| Formula | Space group | System | Functional | Remark | Result |
|---|---|---|---|---|---|
| SrCuZn2 | R3m | - | ML-r2SCAN meta-GGA | - | estimated VBM–CBM gap 0.00 eV |
| Ca<sub>2</sub>Sn<sub>3</sub>O<sub>8</sub> | C2/m | - | ML-r2SCAN meta-GGA | - | lattice contribution to the thermal conductivity at room temperature (directional average, single isotope per element, r2SCAN + BTE) 11.0 W m⁻¹ K⁻¹ |
| SiO<sub>2</sub>-Al<sub>2</sub>O<sub>3</sub>-Ta<sub>2</sub>O<sub>5</sub> glass (16.9 mol% Al<sub>2</sub>O<sub>3</sub> and 8.1 mol% Ta<sub>2</sub>O<sub>5</sub>, balance SiO<sub>2</sub>) | - | - | an ML model of a learned potential | - | density ρ 2.96 g/cm^3 |
| In(101) on Al2O3(100) (β-gallia structure) | - | - | ML-r²SCAN+rVV10 | this method failed a lab check | separation work 0.36 J m-2 |
| CsFe(HPS<sub>4</sub>)Br<sub>2</sub> | C222<sub>1</sub> | - | ML-r²SCAN+U and HSE06 | - | static ε<sub>r</sub> 6.8 |
| NaEuS<sub>2</sub> | R-3m | - | ML-DFT (PBEsol) | - | bulk resistivity at room temperature 64 uOhm cm |
| monolayer PtTe2 on TiSe2 | - | - | ML-r²SCAN+rVV10 | - | unrelaxed work of separation W<sub>sep</sub> 0.30 J m-2 |
| P-4m2 AlInAs2(100) [zincblende (110)] on P63mc ZnO(0001)A, fit 2 | - | - | ML-r²SCAN+rVV10 with HSE06 band edges | - | valence-band edge of AlInAs<sub>2</sub> above that of ZnO 1.80 eV |
| LiYTe<sub>2</sub> | R-3m | (10-14) face | ML-r2SCAN meta-GGA | - | surface energy γ 0.33 J m-2 |
| Mg<sub>4</sub>Ta<sub>6</sub>O<sub>19</sub> | I23 | - | ML-r2SCAN meta-GGA | - | bulk modulus B 108 GPa |
| In<sub>x</sub>Al<sub>1−x</sub>As (x = 0.625)/InP on a (001) GaAs substrate | - | - | ML-HSE06 + spin-orbit coupling | this method failed a lab check | valence-band edge of In<sub>0.625</sub>Al<sub>0.375</sub>As above that of InP 0.33 eV |
| Tc | Im-3m | dilute La solute | ML-r2SCAN meta-GGA | - | solution enthalpy referenced to the pure solute element 2.79 eV |